Surrogate-model predictions for real and hypothetical materials (not simulated directly):

With ML-r2SCAN, we obtain for BaZr on amorphous SiO2 (remark: a learned potential made the glass; this method failed a lab check) an EWF of 2.80 eV.
With ML-r2SCAN, we obtain for a-ZrO2 with a Mo3Ca metal gate (remark: a learned potential made the glass; this method failed a lab check) an EWF of 3.55 eV.